Machine-learning estimates for materials that may not exist (not simulated directly):

1. TlAlS2 (C2/c), Se on S's site, in the growth that favours it most: ML-r2SCAN with HSE06 band edges (remark: further charges may be stable) formation energy ΔEf with the Fermi level at the center of the bandgap 0.01 eV